Machine-learning estimates, not calculations

{"formula": "P21/m ZrSe3(001) on P4/nmm CaHI(001)", "xc": "ML-predicted r²SCAN+rVV10", "work of separation [J/m^2]": 0.21}
{"formula": "Ru2Si(010)/dysprosium oxide (110) interface", "xc": "ML-predicted r²SCAN+rVV10", "remark": "this method failed a lab check: work of separation", "work of separation [J/m^2]": 1.6}
{"formula": "CaMg2Sb2(0001)/Th2N2Te(101) interface", "xc": "ML-predicted r²SCAN+rVV10", "work of separation [J/m^2]": 0.94}
{"formula": "Ti2GaC(0001)/δ-NbN(100) interface", "xc": "ML-predicted r²SCAN+rVV10", "work of separation [J/m^2]": 3.7}